Formula & Space group & Method & Remark & Result \\
\hline
a-P$_{0.48}$Sr$_{0.35}$Si$_{0.17}$O$_{1.89}$ & - & an ML model of a learned potential & - & density 3.38 g/cm^3 \\
ZnFe & P4/mmm & ML-r2SCAN meta-GGA & without LO-TO splitting & highest Γ-point phonon frequency 259 cm-1 \\